Neural-network predictions for real and hypothetical materials (not calculations):

La-Au-Ga compound La3Au4Ga2 (C2/m) by ML-r2SCAN -> vibrational Helmholtz free energy at 600 K -250 meV/atom
barium metavanadate (P-1) by ML-r2SCAN -> vibrational Helmholtz free energy at 600 K -50 meV/atom
thallium titanium oxide Tl2TiO5 (I4_1/amd) by ML-r2SCAN -> vibrational Helmholtz free energy at 600 K -94 meV/atom
GeO4Sn2 (Pnma) by ML-r2SCAN+U -> vibrational Helmholtz free energy at 600 K -88 meV/atom
CsHf6N7O2 (C2/m) by ML-r2SCAN -> vibrational Helmholtz free energy at 600 K -65 meV/atom
As2BaBeO7 (P-1) by ML-r2SCAN -> vibrational Helmholtz free energy at 600 K -31 meV/atom
Cl7ILi4Zr2 (P1) by ML-r2SCAN+U -> vibrational Helmholtz free energy at 600 K -143 meV/atom
Gd4O8Si (Pnma) by ML-r2SCAN -> vibrational Helmholtz free energy at 600 K -57 meV/atom
zinc lead chromium oxide ZnPbCr2O6 (R3) by ML-r2SCAN+U -> vibrational Helmholtz free energy at 600 K -43 meV/atom
lanthanum niobium vanadium oxide La7Nb24VO72 (P1) by ML-r2SCAN -> vibrational Helmholtz free energy at 600 K -46 meV/atom
RuP3O9 (P-1) by ML-r2SCAN -> vibrational Helmholtz free energy at 600 K 15 meV/atom
titanium germanide TiGe (P4/mmm) by ML-r2SCAN -> vibrational Helmholtz free energy at 600 K -133 meV/atom